Machine-learning estimates, not calculations

* monoclinic ZrO2 (P21/c), B on Zr's site next to interstitial vanadium (V, which isn't a vacancy): ML-estimated HSE06 association energy ((B_Zr-vanadium_i)^{0} from B_Zr^{-} + vanadium_i^{+}, positive = bound) 1.78 eV
* rhombohedral yttrium oxide fluoride, Au interstitial migration, charge state -1: ML-predicted r2SCAN migration barrier 1.37 eV
* 2H-WSe2 (P63/mmc), Ga on W's site next to a vacancy of Se: ML-predicted HSE06 association energy ((Ga_W-V_Se)^{2-} from Ga_W^{2-} + V_Se^{0}, positive = bound) 0.6 eV
* Al2O3 (R-3c), Si migration by the vacancy mechanism, corundum, on O's site, paired with a vacancy of O, charge 0: ML-predicted r2SCAN migration barrier 3.51 eV
* indium gallium zinc oxide (P2/m), Y–Ta defect pair (Y_Zn–Ta_Ga), ordered arrangement of the alloy atoms: ML-predicted HSE06 association energy (neutral defects, positive = bound) -0.42 eV
* diamond (carbon), Co–vacancy defect pair (Co_i–V_C): surrogate HSE06 (remark: shallow levels aren't counted) double acceptor level (-/2-) above Ev 4.88 eV
* β-trisilicon tetranitride, Cd interstitial migration, charge state 0: ML-estimated HSE06 migration barrier 0.12 eV
* cassiterite (stannic oxide), N–Fe defect pair (N_O–Fe_Sn): ML-estimated HSE06 association energy (neutral defects, positive = bound) 0.18 eV
* monoclinic hafnium dioxide, N–Li defect pair (N_i–Li_Hf): ML-predicted HSE06 (remark: shallow levels aren't counted) transition level (4-/6-) above Ev 4.31 eV
* ZrSiO4 (I41/amd), Be on Zr's site next to P on Si's site: ML-predicted HSE06 (remark: shallow levels aren't counted) acceptor level (0/-) above Ev 1 eV
* gallium(III) nitride, La–Ba defect pair (La_Ga–Ba_Ga): surrogate HSE06 (remark: shallow levels aren't counted) double donor level (2+/+) above Ev 0.02 eV
* aluminium nitride, Sb interstitial migration, charge state +3: ML-predicted HSE06 migration barrier 1.91 eV